{"compound": "Zr6AlAs2", "space_group": "P-62m", "method": "ML-r2SCAN", "estimated bandgap [eV]": 0.00}
{"compound": "rhombohedral LaAm4S5", "space_group": "R-3m", "method": "ML-r2SCAN+rVV10", "estimated bandgap [eV]": 0.00}